1. Ba(110) on Y2O3(110) (bixbyite structure): ML-r²SCAN+rVV10 (remark: this method failed a lab check) interfacial cleavage energy 0.90 J m⁻²
2. YAlSe3 (Ama2): ML-r²SCAN+rVV10 (remark: without LO-TO splitting) highest-frequency Γ mode without LO–TO splitting 407 cm⁻¹
3. PbGe2Br6 (C2/m): ML-r²SCAN+rVV10 predicted band gap 2.46 eV
4. Sc4AsSnS2 (P2/m): ML-r2SCAN B0 86 GPa